Ce3Gd8As3Au3O13 (space group P4/nmm)
functional: ML-r2SCAN
hyperbolic window width: 0.507 eV

rhombohedral Ca3La2Sr3Y (space group No. 160)
functional: ML-r2SCAN
hyperbolic window width: 0.000 eV

monoclinic Dy2Ir2Sn (space group No. 15)
functional: ML-r2SCAN
hyperbolic window width: 0.000 eV

monoclinic MnPt3Sb (space group No. 15)
functional: ML-r2SCAN
hyperbolic window width: 0.000 eV

Hf2Si2PdRu (space group Pnma)
functional: ML-r2SCAN
hyperbolic window width: 0.000 eV

tetragonal GeIn3Mg8Mn2Sc5 (space group No. 123)
functional: ML-r2SCAN
hyperbolic window width: 0.000 eV

Sn3As2P (space group I4/mmm)
functional: ML-r2SCAN
hyperbolic window width: 0.001 eV

monoclinic Au2Co3Sc4 (space group No. 12)
functional: ML-r2SCAN
hyperbolic window width: 0.000 eV

trigonal CuSb2Sn (space group No. 164)
functional: ML-r2SCAN
hyperbolic window width: 0.000 eV

tetragonal Ge2Th3 (space group No. 127)
functional: ML-r2SCAN
hyperbolic window width: 0.000 eV

rhombohedral Au2CaGa2La2 (space group No. 166)
functional: ML-r2SCAN
hyperbolic window width: 0.000 eV

hexagonal Al6Cu7Pt2Zn (space group No. 187)
functional: ML-r2SCAN
hyperbolic window width: 0.000 eV